Neither calculated nor measured, every value below is a machine-learned model's estimate of what the named method would find. Some random noise has been added.

ML-hybrid DFT (HSE06) puts the binding energy of the complex (> 0 is attractive) for neutral defects for a vacancy of La next to interstitial Cu in rhombohedral LaAlO3 (R-3c) at 6.4 eV.
Estimated binding energy (positive if they attract) (between neutral defects) for a pair made of a Na-for-La substitution and a C-for-O substitution (Na_La–C_O) in hexagonal lanthanum(III) oxide (ML-hybrid DFT (HSE06)): 1.4 eV.
Property: E_bind (neutral defects, isolated defects minus complex); system: Bi_W-In_W in 2H-WS2; ML-hybrid DFT (HSE06) value: about 0.6 eV.
The entry for a defect pair of tungsten in an interstitial position and manganese in an interstitial position in gallium(III) antimonide records the ML-hybrid DFT (HSE06) E_bind for neutral pair from neutral constituents (positive means attraction) as about 2.1 eV.
ML-hybrid DFT (HSE06) predicts the binding energy (isolated defects minus complex) for neutral pair from neutral constituents for the complex formed by an As substitutional on O and Pd at an interstitial site in α-tin(II) oxide to be about 1.1 eV.
ML-hybrid DFT (HSE06) puts the binding energy E_b for neutral pair from neutral constituents (isolated defects minus complex) for interstitial Al next to interstitial Sc in CuAu-I ordered InGaAs2 (P-4m2, an ordered alloy) at about 0.3 eV.
The entry for Mo_Be-Li_i in wurtzite BeO records the ML-hybrid DFT (HSE06) association energy (energy released on pairing) for neutral defects as 0.4 eV.
Here the binding energy (positive if they attract) (between neutral defects) for the complex formed by a native W interstitial and Ti at an interstitial site in 2H-WSe2 is given by ML-hybrid DFT (HSE06) as 1.78 eV.
The value we adopt for the ML-hybrid DFT (HSE06) binding energy (neutral pair from neutral constituents, energy released on pairing) of a complex of a N interstitial defect and a Ru interstitial defect in 2H-WSe2 is 1.8 eV.
With exchange and correlation described by ML-hybrid DFT (HSE06), the pair binding energy (neutral defects, isolated defects minus complex) for selenium at the oxygen position adjacent to a copper interstitial in HfZrO4 (Pc, ordered alloy) is 0.7 eV.
Method: ML-hybrid DFT (HSE06); property: binding energy of the complex for neutral defects (isolated defects minus complex); structure: the O self-interstitial paired with an interstitial F atom in sinoite (disilicon dinitride oxide); value: about 1.4 eV.
Applied to Fe_i–Zr_Sn in α-SnO, ML-hybrid DFT (HSE06) gives the binding energy Eb for neutral pair from neutral constituents (positive = bound) as -0.25 eV.
Next is the Ca_B-Cl_N associate in zinc-blende BN, where ML-hybrid DFT (HSE06) puts the binding energy (positive if they attract) (between neutral defects) at 4.25 eV.
Note on the tantalum adatom and the scandium-on-W substitution on neighbouring sites in 1L WSe₂: binding energy (energy released when two neutral defects form a neutral pair) with ML-hybrid DFT (HSE06) is 1.9 eV.
